## SiTcNi5GeC (space group P4/mmm, tetragonal)
ML-r²SCAN results
shear modulus μ: 76 GPa

## InAsP (56.25% P)/AlGaSb (31.25% Al) interface, strained to InP (001)
ML-HSE06 + SOC results
remark: this method failed a lab check
valence-band edge of InAs0.4375P0.5625 above that of Al0.3125Ga0.6875Sb: -0.89 eV

## Fm-3m VN(100) on Pna21 MgSiN2(120)
ML-r2SCAN+rVV10 with HSE06 band edges results
remark: this method failed a lab check
n-type Schottky barrier height: 3.17 eV

## spinel HgAl2S4
ML-r²SCAN results
electronic dielectric constant: 6.77

## AsCOF8 (space group Cmcm, orthorhombic)
ML-r2SCAN+rVV10 results
formation enthalpy: -1.92 eV atom⁻¹

## largely disordered AuTi on a-HfO2, with 2 interfacial O atoms per nm²
ML-r²SCAN results
remark: a learned potential made the glass; this method failed a lab check
eWF: 3.94 eV

## a-Si0.3Zr0.27Mg0.23Ta0.2O1.87
ML-r2SCAN+rVV10 results
remark: a learned potential made the glass
formation energy E_f: -3.18 eV atom⁻¹

## TiCr2Si6 (space group P6222, hexagonal)
ML-r²SCAN results
shear modulus μ: 153 GPa

## a-Sb0.5Se0.35S0.15
ML-r2SCAN+rVV10 results
remark: a learned potential made the glass
Young's modulus E: 21.4 GPa

## NaAgBiCl5 (space group C2/c, monoclinic)
ML-r2SCAN+rVV10 results
electron band mass: 1.21 m₀

## Ba2ScInS5 (space group Cmc21)
ML-r²SCAN results
formation enthalpy: -1.97 eV atom⁻¹

## Na3LaO3 (space group P-31m), at 300 K
ML-r²SCAN results
lattice thermal conductivity κl in the absence of isotopic disorder: 3.5 W/(m·K)

## Bi24O37 (1-11) (space group P1, triclinic)
ML-r2SCAN+U results
ionization potential (IP): 4.99 eV

## ordered Mg0.5Cd0.5O (space group I-42d, tetragonal)
ML-r²SCAN results
remark: without LO-TO splitting
ω_max(Γ): 547 cm⁻¹

## Gd24InGa7O48 (space group P212121), Ni on Gd's site
ML-r2SCAN with HSE06 band edges results
remark: further charges may be stable
trap level Et − Ev (0/+1): 1.10 eV

## Ti3SnC4 (210) (space group Pm-3m, cubic)
ML-r²SCAN results
WF: 4.14 eV